- SrTiO3/CaHf0.5Sn0.5O3 on PrScO3(001): an ML model of a dielectric-dependent hybrid with spin–orbit coupling (remark: this method failed a lab check) valence-band edge of the first layer above that of the second layer 1.06 eV